Approximate values: calculated results with some random noise added.

Evaluating the complex binding energy (neutral pair from neutral constituents, isolated defects minus complex) for C on Ge's site next to P on Ge's site in diamond-cubic Ge (Fd-3m) with approximate DFT-HSE06 gives 0.08 eV.
With approximate DFT-HSE06, the complex binding energy (neutral pair from neutral constituents, isolated defects minus complex) for F on O's site next to F on O's site in InGaZnO4 (P2/m, an ordered alloy) is about -0.5 eV.
At the approximate r2SCAN+rVV10 with HSE06 band edges level, the hole barrier height for a body-centered cubic W (110) contact to Ge₂ON₂ (110) (remark: this method failed a lab check: a barrier's change between two metals on one substrate) is about 2.88 eV.
Using approximate HSE06+SOC, we find that the CBO (In₀.₇₅Ga₀.₂₅As₀.₂₅P₀.₇₅ − In₀.₃₇₅Al₀.₂₅Ga₀.₃₇₅As) for In0.375Al0.25Ga0.375As/In0.75Ga0.25As0.25P0.75 on InP(110) is 0.23 eV.
In the approximate r2SCAN+rVV10 description of PdSe₂ monolayer/Ta (100) (remark: the sheet didn't stay whole), the unrelaxed work of separation W_sep is about 6.43 J m-2.
[approximate DFT-r2SCAN] The unrelaxed work of separation for a-HfO₂ covered by crystalline Hf₃TaC₄, with 2 O/nm² at the interface (remark: a learned potential made the glass) is about 4.0 J m-2.
